{"compound": "Cr8Sr7SbO32", "space_group": "C2/m", "method": "ML-r²SCAN+U", "largest local moment [μB]": 0.7}
{"compound": "Cu2TiY", "space_group": "Fm-3m", "method": "ML-r²SCAN", "largest local moment [μB]": 1.0}
{"compound": "Sr2CuTeO6", "space_group": "C2/m", "method": "ML-r²SCAN+U", "largest local moment [μB]": 0.7}
{"compound": "Cr2NiSe4", "space_group": "C2/m", "method": "ML-r²SCAN+rVV10", "largest local moment [μB]": 2.8}
{"compound": "TlZnEu", "space_group": "Pnma", "method": "ML-r²SCAN", "largest local moment [μB]": 7}
{"compound": "Ca3Co5", "space_group": "Im-3m", "method": "ML-r²SCAN", "largest local moment [μB]": 1.9}
{"compound": "Gd2Pt2Ir", "space_group": "P4/mbm", "method": "ML-r²SCAN", "largest local moment [μB]": 7}
{"compound": "Co4ThLaGe3Si", "space_group": "Amm2", "method": "ML-r²SCAN", "largest local moment [μB]": 1.0}